Within ML-r2SCAN+rVV10, Bi12PtCl12 in P1 is found to have a hole eff. mass of 1.80 m_e. Within ML-r2SCAN with HSE06 band edges, a Mn-for-La substitution in LaBO3 in P21/m (remark: further charges may be stable) is found to have an acceptor ionization energy (0/−) of 2.25 eV. gold (111) on a Hf-ended strontium hafnate (101) substrate was studied in ML-r2SCAN+rVV10 with HSE06 band edges, where its n-SBH equals 3.32 eV. Within ML-r2SCAN+rVV10 with HSE06 band edges, single-layer MoSSe (Se side down) in contact with titanium disulfide (remark: this method failed a lab check) is found to have an n-SBH of 1.81 eV. The (01-12) surface plane of Ca4MgS5 in R-3m (from the bulk band edges) was studied in ML-r2SCAN+rVV10, where its E_vac − E_VBM equals 5.18 eV. Within ML-r2SCAN, Ti7Si8Ni3Ge in Imm2 is found to have a plasma energy of 2.00 eV. The (0001) surface of Mg2Ni4Si3 in R3m was studied in ML-r2SCAN, where its vacuum work function equals 3.37 eV. a-SiNbON (25.1 at.% Si, 11.3 at.% Nb, 33.7 at.% O and 29.9 at.% N) was studied in ML-r2SCAN with HSE06's shift (remark: a learned potential made the glass; this method failed a lab check), where its estimated Tauc-plot optical bandgap equals 3.34 eV. Within ML-r2SCAN with HSE06 band edges, PdCu3 on Cd2SeTe(001) (remark: this method failed a lab check) is found to have an n-SBH of 0.07 eV. Within ML-r2SCAN, the (10-11) surface plane of beta-Ca3N2 (from the bulk band edges) is found to have an E_vac − E_VBM of 2.90 eV. The (100) surface plane of GdPt4In in F-43m was studied in ML-r2SCAN, where its vacuum work function equals 3.61 eV. strontium tungstate (101) (I41/a) on a strontium oxide (100) (Fm-3m) substrate was studied in ML-r2SCAN+rVV10 (remark: this method failed a lab check), where its work of separation (WoS) equals 0.73 J m-2. Within ML-r2SCAN+rVV10, a-Te-Sb-Se-Ge (22 at.% Sb, 21 at.% Se and 20 at.% Ge, balance Te) (remark: a learned potential made the glass) is found to have a ρ of 5.42 g cm⁻³. a-Se-P (21 at.% P, balance Se) was studied in ML-r2SCAN+rVV10 (remark: a learned potential made the glass), where its ρ equals 3.89 g cm⁻³. Within ML-r2SCAN, the interface between crystalline OsRu and alumina (remark: a learned potential made the glass; this method failed a lab check) is found to have a WF_eff of 4.93 eV. Within ML-r2SCAN, Ca2NiAs2 in C2/m is found to have a bulk modulus B0 of 64 GPa. Within ML-r2SCAN, an erbium monosulfide/AlGaN2 (0001) stack is found to have a specific interface energy γi of 0.40 J m-2. Ga10SbP9 in Cm was studied in ML-r2SCAN and r2SCAN+rVV10, where its electronic part of the relative permittivity (εel) equals 10.2. Interstitial Ra diffusion in RaTe2 in I4/mcm (ion charge: 2, path: the easiest) was studied in ML-HSE06 on a learned potential's paths, where its activation barrier for hopping equals 0.15 eV. Within an ML model of the study of a defect (r2SCAN, against HSE06's band edges), interstitial Zn in Cu2MgSiS4 in Pmn21 (remark: further charges may be stable) is found to have a defect formation enthalpy at mid-gap EF under the growth conditions most favourable to the defect of 3.71 eV. CoGa on InAlAs2(110) was studied in ML-r2SCAN, where its specific interface energy γi equals 0.95 J m-2. Within ML-r2SCAN, a ZrRu/cadmium telluride (001) stack is found to have a specific interface energy γi of 0.65 J m-2. CeFe9Si4 in I4/mcm was studied in ML-r2SCAN (remark: without LO-TO splitting), where its highest phonon wavenumber at q = 0 (without LO–TO splitting) equals 421 cm⁻¹. C5H9N2O8Sc in C2221 was studied in ML-HSE06, where its electronic part of the relative permittivity (εel) equals 2.41.